The ML-estimated volume per atom of Sr<sub>4</sub>MgB<sub>2</sub>Se<sub>2</sub>O<sub>12</sub> is 12.97 Å³ per atom at ambient temperature.

The ML-estimated volume per atom of SrTa3Mn3O12 is 12.52 Å³ per atom at ambient temperature.